Surrogate-model predictions

Formula	Space group	Case	Method	Remark	Result
3C-SiC	F-43m	Sn on the Si sublattice next to one F atom in an interstitial position	estimated HSE06	-	Fermi-level-dependent binding energy at the conduction band's bottom 0.18 eV
monoclinic HfO2	P21/c	N_i interstitial beside indium replacing a hafnium atom	ML-estimated HSE06	-	binding energy (positive if they attract) (In_Hf(-1) + N_i(+2) → In_Hf–N_i(+1)) 0.93 eV
α-quartz SiO2	-	1NN complex of Zn at a site normally held by Si with a single As atom replacing O	ML-predicted HSE06	shallow levels aren't counted	transition level for +2/+1 relative to the VBM 1.5 eV
ZrO2	-	interstitial Co in the +3 charge state, tetragonal	ML-predicted r2SCAN	-	hopping barrier for long-range diffusion 2.68 eV
α-Al2O3	R-3c	interstitial Li next to interstitial vanadium (V, which isn't a vacancy)	surrogate hybrid DFT (HSE06)	-	binding energy (positive if they attract) (between neutral defects) 2.09 eV